ML estimates for materials that may not exist (not first-principles results):

ML-r²SCAN with HSE06 band edges run on SrO (#225), Li(Sr) (remark: further charges may be stable) finished: transition level above valence band (0/-1) = 0.89 eV
ML-DD-RSH-CAM run on ordered CdGe0.5Si0.5P2 (#82), Al(Si) (remark: further charges may be stable) finished: transition level above valence band (0/-1) = 0.03 eV
ML-r²SCAN with HSE06 band edges run on BaTiF6 (R-3m), Sb on F's site (remark: further charges may be stable) finished: transition level above valence band (0/-1) = 5.11 eV
ML-HSE06 run on Zn2SnSe4 (#82), Rh(Zn) (remark: further charges may be stable) finished: transition level above valence band (0/-1) = 1.50 eV
ML-r²SCAN+rVV10 with HSE06 band edges run on InAsS (Pnna), In vacancy (remark: further charges may be stable) finished: transition level above valence band (0/-1) = 0.63 eV
ML-HSE06 run on ordered ZnSn0.5Ge0.5As2 (#82), Si(As) (remark: further charges may be stable) finished: transition level above valence band (0/-1) = 0.04 eV
ML-r²SCAN with HSE06 band edges run on RbAg2PS4 (#121), Ag(S) (remark: further charges may be stable) finished: transition level above valence band (0/-1) = 1.44 eV
ML-r²SCAN with HSE06 band edges run on Zn2Ge2As3P (C2), Al on Ge's site (remark: further charges may be stable) finished: transition level above valence band (0/-1) = 0.01 eV
ML-DD-RSH-CAM run on Ba3AlSb3 (#64), Sb(Al) (remark: further charges may be stable) finished: transition level above valence band (0/-1) = 0.94 eV
ML-r²SCAN with HSE06 band edges run on Ba3Al2P4 (#15), K(Ba) (remark: further charges may be stable) finished: transition level above valence band (0/-1) = 0.11 eV
ML-HSE06 run on Ac2HPO2 (#63), N(O) (remark: further charges may be stable) finished: transition level above valence band (0/-1) = 0.23 eV
ML-HSE06 run on HfS3 (#11), N(S) (remark: further charges may be stable) finished: transition level above valence band (0/-1) = 1.20 eV